ML estimates for real and hypothetical materials

ML-r2SCAN with HSE06 band edges run on CaHf2O5 (space group Cmcm), interstitial Ca, in the growth that favours it most (remark: further charges may be stable) finished: formation energy with Fermi level in mid gap = -1.4 eV
ML-r2SCAN+rVV10 with HSE06 band edges run on GeBi2B3Se7 (space group Pnma, no. 62), Bi(Ge) defect, in the growth that favours it most (remark: further charges may be stable) finished: formation energy with Fermi level in mid gap = 0.5 eV
an ML model of the study of a defect (r2SCAN, against HSE06's band edges) run on Ca5ZnS6 (space group C2/m), interstitial V (remark: further charges may be stable) finished: defect's formation energy in mid-gap, under the growth that favours it = 1.2 eV
ML-r2SCAN+rVV10 with HSE06 band edges run on trimagnesium diantimonide (space group P-3m1, no. 164), Li(Mg) defect, in the growth that favours it most (remark: further charges may be stable) finished: formation energy with Fermi level in mid gap = 0.0 eV